# Properties predicted by machine learning for materials that may not exist

ML-r2SCAN meta-GGA gives Li₆O₄₈Sb₁₇Ta(2 0 1) surface [#12] a surface formation energy of 1.3 J/m2.
ML-r²SCAN+rVV10 gives Cl₂FHo [#15] (remark: 4f levels left out) an estimated band gap of 5.4 eV.
ML-DD-RSH-CAM with spin-orbit coupling gives BeCdS₂ [#122] an estimated band gap of 4.1 eV.
ML-r2SCAN meta-GGA predicts that Cd₃Hg₃Ir₂O₁₂(0 1 1) surface [#40] has an ionization energy of 6.0 eV.
ML-r2SCAN meta-GGA gives Ba₂CrNi₄Sn₃ [#115] a plasma energy of 2.7 eV.
ML-r²SCAN+rVV10 with HSE06 band edges gives the cubic HfN (100)/cubic MgAl₂O₄ (110) interface (remark: this method failed a lab check) an electron Schottky barrier of 2.3 eV.
ML-r2SCAN meta-GGA gives the neutral nitrogen vacancy in H₂₁C₉NF₉ [#2] (N-rich) a formation energy E_f of 3.3 eV.
ML-r2SCAN meta-GGA gives K₂AlF₅·H₂O [#63] a static dielectric constant κ of 6.0.
ML-r2SCAN meta-GGA gives a Mg₂Y/InAlP₂ (001) stack an interfacial energy per unit area (γ_int) of -1.1 J/m2.
ML-HSE06 hybrid DFT predicts that Ba₂Ga₂MgP₄(1 0 0) surface [#12] (from the bulk band edges) has an ionization energy of 4.4 eV.
ML-r²SCAN+rVV10 predicts that Pmmn TaNi3(010) on I4/mmm Sr4As2O(001) (remark: this method failed a lab check) has a work of separation per unit area of 2.0 J/m2.
ML-r²SCAN+U gives cobaltous carbonate [#62] (remark: without LO-TO splitting) a top zone-centre optical mode of 1517 cm-1.
ML-HSE06 hybrid DFT gives gallium on the zinc site in GeN₄SiZn₂ [#82] (remark: further charges may be stable) a donor level (+/0) above Ev of 4.0 eV.
ML-r2SCAN meta-GGA gives Al₄C₁₈Si₁₇ [#155] a shear modulus of 175 GPa.
ML-r²SCAN+rVV10 predicts that single-layer BiOI in contact with Tl (0001) has an unrelaxed work of adhesion of 0.4 J/m2.
ML-r²SCAN+rVV10 with HSE06 band edges predicts that the TaN (101̄0) [P6̄m2]/rhombohedral CaMgC₂O₆ (101̄4) interface (remark: this method failed a lab check) has an electron Schottky barrier of 4.0 eV.
ML-r²SCAN+rVV10 with HSE06 band edges predicts that the orthorhombic Ta₅B₆ (010)/tetragonal CdSiAs₂ (110) interface (remark: this method failed a lab check) has an electron Schottky barrier of 0.5 eV.
ML-r2SCAN meta-GGA gives Na4Nb4CdBi2O16 [P-1] a high-frequency dielectric constant of 4.6.
ML-r2SCAN meta-GGA gives Ga₅Hf₂Mo [#139] an estimated band gap of 0.0 eV.
ML-HSE06 hybrid DFT predicts that O₂₇Sr₁₉Zn₂Zr₃ [#225] has an E_f of -2.8 eV per atom.
ML-r2SCAN meta-GGA predicts that the Ba_Au + Au_Ba antisite pair in AuBa₄Mg [#2] (charge: 0) has an energy required to interchange two atoms on nearby lattice sites of 1.4 eV.
ML-r²SCAN+rVV10 predicts that Ag₂Se₂SnTe(0 1 0) surface [#36] has a work function φ of 5.2 eV.
ML-r2SCAN meta-GGA predicts that Sr4Sb2O9 [P321] has a hole mass of 15 m_0.
ML-r²SCAN+rVV10 gives the neutral tellurium vacancy in Te₂Tl₂Zn [#132] (Te-rich) a formation energy E_f of 2.2 eV.
ML-r2SCAN meta-GGA predicts that HfIr₂LaZn(1 1 6) surface [#119] has a surface formation energy of 1.4 J/m2.
ML-r²SCAN+rVV10 gives cubic VTc (110)/tetragonal CdGeAs₂ (110) (remark: this method failed a lab check) a work of separation per unit area of 2.8 J/m2.
ML-r2SCAN meta-GGA gives a Ta/AlN (0001) stack an interfacial energy per unit area (γ_int) of 2.0 J/m2.
ML-r²SCAN+rVV10 with HSE06 band edges gives R-3c CaCO3(10-14) on I-42m Cu2CdGeTe4(001) a valence band offset of CaCO₃ with respect to Cu₂CdGeTe₄ of -3.2 eV.
ML-r²SCAN+rVV10 gives orthorhombic ZrSi₂ (010)/orthorhombic Bi₂MoO₆ (120) (remark: this method failed a lab check) a work of separation per unit area of 2.2 J/m2.
ML-r2SCAN meta-GGA predicts that a-Co₈₄B₉Te₇ (remark: a learned potential made the glass) has a formation energy E_f of 0.1 eV per atom.
ML-GGA-PBEsol gives Na5Te [I4/mmm] an electron-phonon resistivity at 300 K of 14 μΩ cm.
ML-r2SCAN meta-GGA gives B₂Be₈Cl₅I₁₇ [#2] an estimated band gap of 3.6 eV.